Estimates for ideal, clean interfaces

formula  functional  remark  work of separation [J/m²]
HfB2(11-20) [P6/mmm] on top of TaAs2(20-1) [C2/m]  surrogate r2SCAN+rVV10  -  2.58
Ni(111) [Fm-3m] on top of AgGaTe2(110) [I-42d]  surrogate r2SCAN+rVV10  this method failed a lab check: work of separation  1.71